Estimated by a model fitted to DFT

Q: What does ML-HSE06 give for oxygen on the hafnium site next to a substitutional barium impurity at the hafnium site in baddeleyite-type hafnium oxide?
A: The binding energy (positive if they attract) (Ba_Hf(-2) + O_Hf(-2) → Ba_Hf–O_Hf(-4)) is 0.76 eV.